Calculated results with some random noise added

At the approximate HSE06 level, the Cl_O substitutional defect paired with the Mg-on-Ga substitution at nearest-neighbour distance in beta-Ga2O3 (C2/m) shows a binding energy (positive if they attract) (Cl_O(+1) + Mg_Ga(-1) → Cl_O–Mg_Ga(0)) of 0.68 eV.

At the approximate HSE06 level, the V_Ga-F_i pair in wurtzite GaN (remark: v_Ga–F_i(0) can rearrange into a lower defect; v_Ga–F_i can rearrange into a lower defect; F_i can rearrange into a lower defect) shows a binding energy of the neutral pair of 2.74 eV.